amorphous (Al2O3)0.316(SiO2)0.355(BaO)0.184(ZnO)0.145
functional: ML-r²SCAN with HSE06's shift
remark: a learned potential made the glass; this method failed a lab check
refractive index at a wavelength of 633 nm: 1.635

tetragonal TbRbSbO (P4/nmm)
functional: ML-r²SCAN
maximum plasma frequency: 4.95 eV

hexagonal Ti5Sb3N (P63/mcm), neutral missing nitrogen atom
functional: ML-r²SCAN
total magnetic moment change ΔM upon vacancy formation: 0.005 μB

Ti4OsN2 (Cmcm)
functional: ML-r²SCAN
product of electrical resistivity ρ and carrier mean free path λ: 18.5 ×10⁻¹⁶ Ω m²

monoclinic CaAl2Se4 (P21)
functional: ML-r²SCAN+rVV10
m*_DOS (electrons): 0.86 m₀

orthorhombic Ti2ScN (Cmcm)
functional: ML-r²SCAN
C11: 256 GPa

orthorhombic Mg6RhPd (Amm2)
functional: ML-r²SCAN+rVV10
D(E_F): 0.395 per eV per atom

orthorhombic Ca2RuCuZn (Imm2)
functional: ML-r²SCAN
ε″ (interband, 1.25 eV): 20.8